Estimates, from a fitted model

Columns: ML-estimated Young's modulus [GPa]; ML-estimated Debye θ [K]; ML-estimated shear modulus [gigapascals]
Mn₄AlH₂₀N: 57 477 22.9
Ho₄NiMn: 58 190 21.6
Ta₀.₃₃Fe₀.₂₂H₀.₀₁₈Al₀.₄₃₂: 271 418 107
Mn₂.₃Fe₀.₇Sn (space group P6₃/mmc, No. 194): 123 309 47.3
Zr₅.₀₆₄Ge₂.₅₅₉Mg₀.₃₃₉₃Cd₀.₀₃₇₇: 180 358 71
Sm0.6Ho2.4TaO7: 212 427 86
Ta0.54Fe0.37Al0.0036Ga0.0864: 257 336 96
Sr5PN5 (space group C2/m): 84 323 33.2
Ta₀.₀₁V₀.₉₉C: 458 935 206
Zr3Nb2Ru2C3: 278 434 109
AlB₃N: 402 1078 167
Ni6Ge1.31P1.69: 173 364 62
Lu₀.₇₄Sc₀.₂₆MnSi: 169 362 68
CaNi6: 172 412 65
Zr₆V₄C₇N₃: 394 676 160
Cr₁.₅Fe₁.₅Si: 341 629 136
Er₀.₆₆₇Yb₀.₆₆₇Lu₀.₆₂₇Dy₀.₀₄Si₂O₇: 192 477 69
La5YCoO10: 148 395 57
NbHfS: 212 335 84
AlRh3C: 233 401 90
Ag₂Se₀.₀₁Te₀.₉₉: 40.0 157 15.2
MoIrAs (space group F-43m, No. 216): 229 306 86
Sc₃P₂: 138 456 53
GdPr₄Si₄: 100 280 40.0
GaCd3N: 87 228 33.8